# Neural-network predictions for known or invented materials (not calculations)

Task: estimate the ML-DFT-HSE06 result for Rb2TiTeO6 in #9.
Answer: predicted band gap 3.84 eV

Q: What does ML-HSE06+D3 give for ErLuBr3 in C2/m (remark: 4f levels left out)?
A: The predicted band gap is 1.18 eV.

Task: estimate the ML-DD-RSH-CAM with spin-orbit coupling result for CsRbTiTe3 in #12.
Answer: predicted band gap 2.17 eV

Task: estimate the ML-DFT-HSE06 result for KZr(HVO4)(VO4) in #13.
Answer: predicted band gap 4.58 eV

Task: estimate the ML-evGW0 result for MgNi3O4 in #99.
Answer: predicted band gap 3.85 eV

Q: What does ML-DFT-HSE06 give for K20Ge13H22C13O4 in #123?
A: The predicted band gap is 2.55 eV.

Task: estimate the ML-DFT-HSE06 result for Hg3Ga2S6 in C2.
Answer: predicted band gap 1.86 eV

Q: What does ML-DFT-HSE06 give for Si3As2S3 in Fm-3m?
A: The predicted band gap is 2.15 eV.